Output of a DFT surrogate for known or invented materials:

We ran ML-r²SCAN on F-terminated diamond (100) contacted by manganese monosilicide and found that its interfacial energy per unit area (γ_int) is -1.6 J/m^2. We ran ML-r²SCAN on the interface between ReZr and amorphous silica (remark: a learned potential made the glass; this method failed a lab check) and found that its EWF is 3.6 eV. We ran ML-r2SCAN+rVV10 with HSE06 band edges on Si incorporated on the Te sublattice (Si_Te) in monoclinic MgCa5Te6 (space group #12) (under the most favorable growth conditions for the defect) (remark: further charges may be stable) and found that its defect formation energy with E_F halfway between the VBM and CBM is 2.7 eV. When trigonal Sr2SeCl2 (space group #164) is calculated with ML-r2SCAN+rVV10, the rigidity modulus is 16 GPa.